Rough figures, taken from calculations and perturbed at random

| compound | symmetry | system | functional | remark | result |
|---|---|---|---|---|---|
| Si2N2O | Cmc21 | complex of aluminum substituting for silicon and phosphorus replacing a silicon atom | approximate HSE06 | - | binding energy (positive if they attract) (between neutral defects) 5.72 eV |
| β-Ga2O3 | - | complex of Hf substituting for Ga and S substituting for O | approximate HSE06 | - | charge-neutral pair binding energy -0.72 eV |
| diamond cubic Si | Fd-3m | single O interstitial with a single In atom replacing Si as its nearest neighbour | approximate HSE06 | - | binding energy, neutral complex from neutral partners -0.67 eV |
| cassiterite (SnO2) | - | 1NN complex of N on the O sublattice with one Ta atom in place of a host Sn atom | approximate HSE06 | - | binding energy, neutral complex from neutral partners 0.77 eV |
| monoclinic HfO2 | P21/c | Al on Hf's site next to interstitial Cu | approximate HSE06 | - | binding energy (positive if they attract) (between neutral defects) 5.51 eV |
| wurtzite ZnO | - | chlorine atom occupying an oxygen site next to an oxygen vacancy | approximate HSE06 | - | binding energy for Cl_O(+1) + v_O(0) → Cl_O–v_O(+1) 0.27 eV |
| wurtzite AlN | - | Si_Al-Y_Al pair | approximate HSE06 | - | binding energy associated with Si_Al(-1) + Y_Al(0) → Si_Al–Y_Al(-1) 0.28 eV |
| SiGe, ordered as zinc blende (the real alloy is random) | - | Sb_Si-V_Ge pair | approximate HSE06 | Sb_Si–v_Ge(-1) can rearrange into a lower defect; Sb_Si–v_Ge can rearrange into a lower defect; v_Ge(-2) can rearrange into a lower defect | complex binding energy for total charge -1 2.41 eV |
| 4H-SiC | P63mc | O on C's site next to O on C's site | approximate HSE06 | - | binding energy associated with O_C(0) + O_C(0) + e⁻ → O_C–O_C(-1) 1.52 eV |
| diamond | - | C interstitial beside P substituting for C | approximate HSE06 | P_C–C_i(0) is lower with its parts further apart | neutral-state association energy 3.47 eV |
| rutile GeO2 | - | N_O substitution paired with Si in place of one Ge atom | approximate HSE06 | - | neutral complex dissociation energy -0.12 eV |
| Cu2O | Pn-3m | Cu vacancy beside the Cu vacancy | approximate HSE06 | - | binding energy (attraction positive) for v_Cu(-1) + v_Cu(-1) → v_Cu–v_Cu(-2) -0.61 eV |
| monoclinic ZrO2 | P21/c | Zr vacancy as a nearest neighbour of the V_O defect | approximate HSE06 | the host may rearrange around v_O–v_Zr(+1); the host may rearrange around v_Zr(-1); v_Zr can rearrange into a lower defect | reaction energy gain for v_O(+2) + v_Zr(-1) → v_O–v_Zr(+1) 1.52 eV |
| rutile (TiO2) | - | Nb-on-Ti substitution paired with a vacancy on the Ti sublattice at nearest-neighbour distance | approximate HSE06 | sensitive to the host's soft mode | binding energy associated with Nb_Ti(+1) + v_Ti(-4) → Nb_Ti–v_Ti(-3) 0.23 eV |
| zinc-blende InP | F-43m | complex of Cd in place of one In atom and a P atom occupying an In site | approximate HSE06 | - | binding energy associated with Cd_In(-1) + P_In(+1) → Cd_In–P_In(0) 0.33 eV |
| corundum (Al2O3) | - | nearest-neighbour configuration of one Hf atom in place of a host Al atom and N on the O sublattice | approximate HSE06 | - | binding energy (positive if they attract) (Hf_Al(-1) + N_O(-1) → Hf_Al–N_O(-2)) -0.06 eV |
| zinc-blende GaAs | - | one B atom in place of a host Ga atom and Ga on the As sublattice side by side | approximate HSE06 | B_Ga–Ga_As can rearrange into a lower defect | binding energy with pair and constituents neutral 0.79 eV |
| β-Si3N4 | - | substitutional P on the Si site adjacent to the O_i defect | approximate HSE06 | the host may rearrange around O_i(-2) | binding energy (positive if they attract) (P_Si(+1) + O_i(-2) → P_Si–O_i(-1)) 2.11 eV |
| HfZrO4 | Pc | first-neighbour pair formed by Ga occupying one Hf site and Ti occupying one Hf site, an ordered alloy | approximate HSE06 | the host may rearrange around Ga_Hf–Ti_Hf(+2); the host may rearrange around Ga_Hf(+1) | pair binding energy at total charge +2 0.63 eV |
| InGaZnO4 | P2/m | oxygen interstitial beside aluminum at a gallium site, an ordered alloy | approximate HSE06 | - | binding energy (positive if they attract) (Al_Ga(0) + O_i(-2) → Al_Ga–O_i(-2)) 0.31 eV |
| wurtzite GaN | - | H at an interstitial site immediately neighbouring Fe at a site normally held by Ga | approximate HSE06 | - | binding energy (positive if they attract) (between neutral defects) 2.34 eV |
| bulk 2H-MoS2 | - | substitutional P on the S site in the first coordination shell of Nb at a site normally held by Mo | approximate HSE06 | - | fixed-charge binding energy for Nb_Mo(-1) + P_S(-1) + h⁺ → Nb_Mo–P_S(-1) -0.47 eV |
| bixbyite In2O3 | Ia-3 | Sn-on-In substitution and one F atom in place of a host O atom on neighbouring sites | approximate HSE06 | - | pair binding energy for a Fermi level at the conduction band's bottom -0.71 eV |
| hexagonal La2O3 | P-3m1 | V_O-H_i complex | approximate HSE06 | a level of v_O(-1) may be missing | binding energy (positive if they attract) (v_O(-1) + H_i(-1) → v_O–H_i(-2)) 0.11 eV |